# Estimates from a network trained on simulations (not simulated directly)

Calculations on the In(101)–CaWO4(001) interface with ML-r2SCAN+rVV10 (remark: this method failed a lab check) yield a work of adhesion (at most twice the metal's surface energy) of 0.333 J/m².

With ML-DFT (r2SCAN), we obtain for In10Ni2Pd3S9N6 (I4/mmm) a states at the Fermi level of 0.141 per eV per atom.